Predictions of a model fitted to DFT for materials that may not exist (not simulated directly).

## monoclinic La8GaAs2 in C2/m
ML-r²SCAN results
shear modulus G: 17.3 GPa

## trigonal LaScIrO6 in P-31c
ML-r²SCAN results
shear modulus G: 51 GPa

## BNi2Zn in Fm-3m
ML-r²SCAN results
shear modulus G: 53 GPa

## rhombohedral Ag3Sc3ZrS8 in R-3m
ML-r²SCAN results
shear modulus G: 17.9 GPa

## tetragonal LaIn12 in I4/mmm
ML-r²SCAN results
shear modulus G: 8.0 GPa

## orthorhombic Y3Pd3Ga2 in Cmcm
ML-r²SCAN results
shear modulus G: 22.6 GPa

## orthorhombic Al3InSn2Pd2 in Pbam
ML-r2SCAN+rVV10 results
shear modulus G: 32.3 GPa

## hexagonal MoBi in P-6m2
ML-r²SCAN results
shear modulus G: 41.4 GPa

## orthorhombic Ca4Gd3FeO10 in Pbam
ML-r²SCAN results
shear modulus G: 62 GPa

## rhombohedral AgBiHfSnO6 in R3
ML-r²SCAN results
shear modulus G: 57 GPa

## orthorhombic Ti6Nb5Mo in Immm
ML-r²SCAN results
shear modulus G: 26.2 GPa

## tetragonal AuAlSi2As4 in I-4
ML-r²SCAN results
shear modulus G: 42.6 GPa

## monoclinic Ba2InBiO in P21/m
ML-r2SCAN+rVV10 results
shear modulus G: 17.5 GPa

## tetragonal Ca3Co2PdN2 in P-4m2
ML-r²SCAN results
shear modulus G: 46.2 GPa

## orthorhombic Sr3AsN in Pnma
ML-r2SCAN+rVV10 results
shear modulus G: 33.6 GPa

## Cu3MgHf2 in Cmmm
ML-r²SCAN results
shear modulus G: 47.1 GPa

## monoclinic Ca4HgCl8 in C2/m
ML-r2SCAN+rVV10 results
shear modulus G: 7.3 GPa

## trigonal YScAg2Ge2 in P3m1
ML-r²SCAN results
shear modulus G: 49 GPa

## cubic Ba3Ca15La4Mg8 in F-43m
ML-r²SCAN results
shear modulus G: 11.4 GPa

## triclinic Ca2MnVS6 in P-1
ML-r2SCAN+U results
shear modulus G: 27.0 GPa

## rhombohedral SrYAsSe in R3m
ML-r2SCAN+rVV10 results
shear modulus G: 41.8 GPa

## orthorhombic Sr2Y2O5 in Pnnm
ML-r2SCAN+rVV10 results
shear modulus G: 48.6 GPa

## BaYCu2 in P63mc
ML-r2SCAN+rVV10 results
shear modulus G: 11.3 GPa

## SrCa7Ce8O24 in P63cm
ML-r2SCAN+U results
shear modulus G: 53 GPa

## cubic ZrMn4Sn in F-43m
ML-GGA-PBEsol results
shear modulus G: 67 GPa

## Mg2Ca2Te3Se in P-4m2
ML-r2SCAN+rVV10 results
shear modulus G: 13.7 GPa

## tetragonal Y2Co in I4/mcm
ML-GGA-PBEsol results
shear modulus G: 15.7 GPa

## tetragonal NiAlCrO4 in P4122
ML-r2SCAN+U results
shear modulus G: 103 GPa

## monoclinic Mg4Sc9Al8Cu3O24 in C2/m
ML-r²SCAN results
shear modulus G: 98 GPa

## HfTiSbAs in P63mc
ML-r²SCAN results
shear modulus G: 68 GPa

## Y3Os4Si12 in Cmce
ML-r²SCAN results
shear modulus G: 104 GPa

## orthorhombic RaPdO2 in Cmcm
ML-r2SCAN+rVV10 results
shear modulus G: 27.0 GPa